Lithium incorporated on the strontium sublattice (Li_{Sr}) in Sr2MgTeO6 (C2/m, #12) was studied in ML-DD-RSH-CAM (remark: further charges may be stable), where its acceptor ionization energy (0/−) equals 1.88 eV.